Estimates, from a fitted model

# ML-estimated Debye temperature θ_D [K]; ML-estimated thermal conductivity [W/(cm K)]
MgC2O2N2: 520 0.059
I4/mmm SrCu2As1.46N0.54: 260 0.114
P6/mmm Mo0.872Zr0.0324Nd0.0036Si2: 710 0.192
KGaAs2H2O8: 350 0.0199
Y3N: 320 0.083
Rh0.25Fe0.75: 370 0.424
LaP3Se: 310 0.0203
TiSiPd2: 260 0.084